A fitted model's guesses for real and hypothetical materials.

Calculations on Na2Mg3HgF10 in Fd-3 with ML-HSE06 yield an estimated band gap of 5.5 eV. Calculations on a TiSe2 contact to monolayer MoTe2 with ML-r²SCAN+rVV10 yield a unrelaxed work of separation of 0.3 J/m². With ML-r2SCAN, we obtain for an amorphous SiO2/HfO2 stack with an oxide layer whose cations are 75% phosphorus and 25% magnesium (remark: a learned potential made the glass; this method failed a lab check; the HfO2 is largely crystalline) a threshold shift of -0.41 V. With ML-r²SCAN with HSE06 band edges, we obtain for the CoGa3/AlN(000-1) contact (remark: this method failed a lab check) an electron barrier of 2.7 eV. With ML-r2SCAN, we obtain for the CuAl2/3C-SiC(110) contact an interface energy of 2.1 J/m². Calculations on monoclinic Ca3In12Mg3Pb10S32Te2 in Pc, No. 7 with ML-HSE06+D3 yield an estimated band gap of 1.7 eV. Calculations on a Cd0.125Zn0.875O/In0.125Al0.875N heterostructure, pseudomorphic on ZnO(0001) with ML-HSE06 + spin-orbit coupling (remark: this method failed a lab check) yield an electron barrier from the first layer into the second of 1.3 eV. Calculations on a-Sn16.7Ga8.5W5.5Mg3.4O65.9 with ML-r²SCAN with HSE06's shift (remark: a learned potential made the glass; this method failed a lab check) yield an estimated Tauc gap of 3.5 eV. With ML-HSE06, we obtain for Cr2UO6 in P-31m an electronic permittivity of 5.9. With ML-r2SCAN, we obtain for monoclinic Dy2N5ReTa in P2_1, No. 4 a plasma frequency of 1.2 eV. Calculations on a F atom occupying a Se lattice site (F_Se) in monoclinic FeInSc3Se6Te6Y3 in C2/m, No. 12 (at the allowed chemical potentials that minimize its formation energy) with ML-r²SCAN+rVV10 with HSE06 band edges (remark: further charges may be stable) yield a formation energy with Fermi level in mid gap of 1.2 eV. With ML-r²SCAN+rVV10 with HSE06 band edges, we obtain for Hf2N2S(0001) on top of CuInSe2(110), lattice match 2 a valence offset (film less substrate) of -0.7 eV. With ML-r2SCAN, we obtain for a-Ta21.3Si9.6O62.9N6.2 (remark: a learned potential made the glass) an estimated gap with tail states of 3.1 eV. Calculations on an Al interstitial (Al_i) in monoclinic Cd5CuO6 in C2/m, No. 12 with an ML model of the study of a defect (r²SCAN, against HSE06's band edges) (remark: further charges may be stable) yield a defect's formation energy in mid-gap, under the growth that favours it of 0.5 eV. Calculations on tetragonal Ba5Bi2OSe in P4/mmm, No. 123 with ML-HSE06 yield an estimated band gap of 0.9 eV. Calculations on amorphous B63Si37 oxide with ML-r²SCAN+rVV10 (remark: a learned potential made the glass) yield a Young's modulus of 34 GPa.